Values estimated by a neural network for known or invented materials (not first-principles results):

compound & space group & system & functional & remark & result \\
\hline
1L-BiOCl/WSi2(110) & - & - & ML-r²SCAN+rVV10 with HSE06 band edges & this method failed a lab check & E_c − E_F at the interface -0.42 eV \\
BaLa2NbN4 & Cmcm & - & ML-r2SCAN meta-GGA & - & bulk modulus B 104 GPa \\
Fd-3m LiGa(110) on P42/mnm SnO2(100) & - & - & ML-r²SCAN+rVV10 & this method failed a lab check & separation work 2.11 J/m2 \\
1L-antimonene/Ni(110) & - & - & ML-r²SCAN+rVV10 with HSE06 band edges & this method failed a lab check & E_c − E_F at the interface 0.97 eV \\
Ba5Se4S & Immm & Va_{Ba}, in the growth that favours it most & ML-r²SCAN+rVV10 with HSE06 band edges & further charges may be stable & defect formation enthalpy with the Fermi energy at midgap 1.40 eV \\
Y6CuS5 & I4/mmm & - & ML-r2SCAN meta-GGA & - & unscreened plasma frequency 3.21 eV \\
Zr3V2Ag & P4/mmm & - & ML-r2SCAN meta-GGA & - & ΔE_f -0.02 eV atom⁻¹ \\
Mn5PdAl4 & Cccm & (010) face & ML-r2SCAN meta-GGA & - & surface energy per unit area 1.60 J/m2 \\
AgHgAsS3 & Cc & - & ML-HSE06 hybrid DFT & - & estimated band gap 2.12 eV \\
Ca5La4Pr6Sb20 & P4/mmm & - & ML-r2SCAN meta-GGA & - & bulk modulus B 53 GPa \\
Cd0.25Mg0.75S0.875Se0.125/In0.25Ga0.75As0.625Sb0.375 heterojunction grown on InP(001) & - & - & ML-HSE06+SOC & this method failed a lab check & CBO (In0.25Ga0.75As0.625Sb0.375 relative to Cd0.25Mg0.75S0.875Se0.125) -0.50 eV \\
CrRhSb & F-43m & (110) face & ML-DFT (PBEsol) & - & surface energy per unit area 1.38 J/m2 \\
Si0.64Al0.21Ta0.15OxNy glass (N/(N+O) = 0.09) & - & - & ML-r2SCAN meta-GGA & a learned potential made the glass & formation energy per atom -2.73 eV atom⁻¹ \\
U2CuAu3 & Pmm2 & neutral Cu vacancy, Cu-rich & ML-r2SCAN meta-GGA & - & defect formation enthalpy ΔH_f 0.96 eV \\
Ca2SrO3 & C2/c & - & ML-r2SCAN meta-GGA & without LO-TO splitting & highest optical phonon frequency at Γ 491 cm-1 \\
HfNpIn3PbS3 & P-1 & - & ML-r²SCAN+rVV10 & - & estimated band gap 0.00 eV \\